Estimates for ideal, clean interfaces

At the ML-predicted r2SCAN+rVV10 level, MoP<sub>2</sub>(010) [Cmc2<sub>1</sub>] on a DyH<sub>2</sub>(111) [Fm-3m] substrate shows an interfacial work of separation of 1.97 J m⁻².

At the ML-predicted r2SCAN+rVV10 level, Fd-3m C(100) on Fm-3m CaF2(110) shows an interfacial work of separation of 0.59 J m⁻².

At the ML-predicted r2SCAN+rVV10 level, Rh(111) [Fm-3m] on a ScSb(100) [Fm-3m] substrate shows an interfacial work of separation of 2.83 J m⁻².

According to ML-predicted r2SCAN+rVV10, Pm-3m HfRu(100) on P213 RhSi(110) has an interfacial work of separation of 4.53 J m⁻².

At the ML-predicted r2SCAN+rVV10 level, MoS<sub>2</sub>(0001) [P6<sub>3</sub>/mmc] on a Cu<sub>3</sub>TaSe<sub>4</sub>(110) [P-43m] substrate shows an interfacial work of separation of 0.37 J m⁻².

At the ML-predicted r2SCAN+rVV10 level, Y(0001) on LaAlO<sub>3</sub>(10−14) (remark: this method failed a lab check: a work of adhesion's change between two substrates) shows an interfacial work of separation of 2.05 J m⁻².

According to ML-predicted r2SCAN+rVV10, P63/mmc Pt2Si3(0001) on Pm-3m CoAl(110) has an interfacial work of separation of 3.16 J m⁻².

According to ML-predicted r2SCAN+rVV10, Fm-3m La(111) on R3m NiS(02-21) has an interfacial work of separation of 3.31 J m⁻².